Surrogate-model predictions

Q: What does estimated r2SCAN+rVV10 give for a Ga (010)/BaO (001) stack (remark: this method failed a lab check: a work of adhesion's change between two substrates)?
A: The reversible work per unit area to separate the interface into two free surfaces is 1 J/m2.

Task: estimate the estimated r2SCAN+rVV10 result for trigonal Ti2O (0001) grown on cubic VN (100).
Answer: work per unit area to separate the interface into two free surfaces 4.3 J/m2

Task: estimate the estimated r2SCAN+rVV10 result for P63/mmc TiSe(10-10) on Im-3m Li(100).
Answer: work per unit area to separate the interface into two free surfaces 1.3 J/m2

Task: estimate the estimated r2SCAN+rVV10 result for an AgMg (110)/Sn-ended Zr2SnC (0001) stack (remark: this method has passed no lab check, and failed one on pairs that react).
Answer: reversible work per unit area to separate the interface into two free surfaces 2 J/m2

Q: What does estimated r2SCAN+rVV10 give for cubic BaSnO3 (110) grown on tetragonal BaMoO4 (001)?
A: The work per unit area to separate the interface into two free surfaces is 1.1 J/m2.

Task: estimate the estimated r2SCAN+rVV10 result for cubic HoTl (100) grown on cubic NaBr (100) (remark: this method failed a lab check: work of separation).
Answer: work per unit area to separate the interface into two free surfaces 0.5 J/m2

Q: What does estimated r2SCAN+rVV10 give for P63/mmc V2AlC(0001) on Fm-3m Pt(100)?
A: The work per unit area to separate the interface into two free surfaces is 6.4 J/m2.

Task: estimate the estimated r2SCAN+rVV10 result for tetragonal Zr5Te4 (100) grown on orthorhombic YFeO3 (001) (remark: this method failed a lab check: work of separation).
Answer: work per unit area to separate the interface into two free surfaces 1.3 J/m2

Q: What does estimated r2SCAN+rVV10 give for CaCu5-type YCo5 (0001) grown on rhombohedral Al2O3 (0001) (remark: this method failed a lab check: work of separation)?
A: The work per unit area to separate the interface into two free surfaces is 2.2 J/m2.

Q: What does estimated r2SCAN+rVV10 give for P42/n Nb3Si(100) on Ibam Ba2ZnSb2(010) (remark: this method failed a lab check: work of separation)?
A: The work per unit area to separate the interface into two free surfaces is 1.5 J/m2.

Q: What does estimated r2SCAN+rVV10 give for pyrite-type PdSb2 (100) grown on tetragonal BaNb4O6 (001)?
A: The work per unit area to separate the interface into two free surfaces is 0.8 J/m2.

Q: What does estimated r2SCAN+rVV10 give for cubic LaSb (100) grown on hexagonal MoC (10-10)?
A: The work per unit area to separate the interface into two free surfaces is 1.8 J/m2.

Q: What does estimated r2SCAN+rVV10 give for cubic TiIr3 (100) grown on monoclinic Hf2Te (001)?
A: The work per unit area to separate the interface into two free surfaces is 2.8 J/m2.

Task: estimate the estimated r2SCAN+rVV10 result for Rh(111) on B2O3(01−11) (trigonal boria structure) (remark: this method failed a lab check: a work of adhesion's change between two substrates).
Answer: reversible work per unit area to separate the interface into two free surfaces 0.5 J/m2

Task: estimate the estimated r2SCAN+rVV10 result for CuZn(110) on TaN-ended Ta2N(10−11) (ε-Fe2N structure) (remark: this method has passed no lab check, and failed one on pairs that react).
Answer: reversible work per unit area to separate the interface into two free surfaces 2.5 J/m2

Q: What does estimated r2SCAN+rVV10 give for Pm-3m NbIr3(110) on P6/mmm YSi2(10-11)?
A: The work per unit area to separate the interface into two free surfaces is 4.3 J/m2.

Task: estimate the estimated r2SCAN+rVV10 result for P-6m2 ZrTe(10-11) on Cmce Ga(001).
Answer: work per unit area to separate the interface into two free surfaces 1.9 J/m2

Q: What does estimated r2SCAN+rVV10 give for a Ca (111)/YAlO3 (100) stack (remark: this method failed a lab check: a work of adhesion's change between two substrates)?
A: The reversible work per unit area to separate the interface into two free surfaces is 1.2 J/m2.

Q: What does estimated r2SCAN+rVV10 give for bcc W (110) grown on tetragonal AgAlS2 (110) (remark: this method failed a lab check: work of separation)?
A: The work per unit area to separate the interface into two free surfaces is 2.2 J/m2.

Task: estimate the estimated r2SCAN+rVV10 result for C49 ZrSi2 (001) grown on cubic RuAl (111).
Answer: work per unit area to separate the interface into two free surfaces 4.5 J/m2

Task: estimate the estimated r2SCAN+rVV10 result for hexagonal C (0001) grown on trigonal Hf2N2S (0001) (remark: this method failed a lab check: work of separation).
Answer: work per unit area to separate the interface into two free surfaces 0.4 J/m2

Q: What does estimated r2SCAN+rVV10 give for cubic LaRu2 (110) grown on antiperovskite Sr3BiN (110) (remark: this method failed a lab check: work of separation)?
A: The work per unit area to separate the interface into two free surfaces is 2 J/m2.

Task: estimate the estimated r2SCAN+rVV10 result for P63/mmc RhTe(10-10) on C2/c Nb2O5(100) (remark: this method failed a lab check: work of separation).
Answer: work per unit area to separate the interface into two free surfaces 0.3 J/m2

Task: estimate the estimated r2SCAN+rVV10 result for P63/mmc Be(0001) on R-3m B6As(01-12) (remark: this method failed a lab check: work of separation).
Answer: work per unit area to separate the interface into two free surfaces 2.7 J/m2

Task: estimate the estimated r2SCAN+rVV10 result for cubic RuAl (100) grown on fcc Rh (111).
Answer: work per unit area to separate the interface into two free surfaces 4.9 J/m2

Q: What does estimated r2SCAN+rVV10 give for a Nb (110)/Co-ended CoSi (111) stack (remark: this method has passed no lab check, and failed one on pairs that react)?
A: The reversible work per unit area to separate the interface into two free surfaces is 4.3 J/m2.

Q: What does estimated r2SCAN+rVV10 give for fcc Pt (100) grown on tetragonal CaHCl (001) (remark: this method failed a lab check: work of separation)?
A: The work per unit area to separate the interface into two free surfaces is 0.6 J/m2.

Q: What does estimated r2SCAN+rVV10 give for antifluorite Na2O (111) grown on antifluorite Na2Te (111)?
A: The work per unit area to separate the interface into two free surfaces is 0.3 J/m2.

Q: What does estimated r2SCAN+rVV10 give for Pnma Ir2Si(100) on R-3m Ba3Nb2O8(01-12) (remark: this method failed a lab check: work of separation)?
A: The work per unit area to separate the interface into two free surfaces is 1.2 J/m2.

Task: estimate the estimated r2SCAN+rVV10 result for α-Ti3AlC2 (0001) grown on tetragonal Si3Ge (112) [diamond structure (110)] (remark: this method failed a lab check: work of separation).
Answer: work per unit area to separate the interface into two free surfaces 3.8 J/m2

Task: estimate the estimated r2SCAN+rVV10 result for Im-3m W(110) on C2/c CaAl4O7(100) (remark: this method failed a lab check: work of separation).
Answer: work per unit area to separate the interface into two free surfaces 1.3 J/m2

Task: estimate the estimated r2SCAN+rVV10 result for cubic GaSb (100) grown on cubic BaSnO3 (110).
Answer: work per unit area to separate the interface into two free surfaces 1.2 J/m2